Estimated by a model fitted to DFT

At the ML-r2SCAN+rVV10 level, a film of YPd3 (111) (Pm-3m) on Ta2Si (112) (I4/mcm) shows an ideal work of separation (W_sep) of 3.62 J/m².
According to ML-r2SCAN+rVV10, a film of Cr5B3 (112) (I4/mcm) on WB2 (10-12) (P63/mmc) has an ideal work of separation (W_sep) of 5.25 J/m².
According to ML-r2SCAN+rVV10, P6/mmm ScB2(10-11) on P212121 BaSiO3(001) (remark: this method failed a lab check: work of separation) has an ideal work of separation (W_sep) of 1.35 J/m².
According to ML-r2SCAN+rVV10, a film of Pd2Ge (10-10) (P-62m) on Ir4Si5 (10-1) (P21/m) has an ideal work of separation (W_sep) of 3.3 J/m².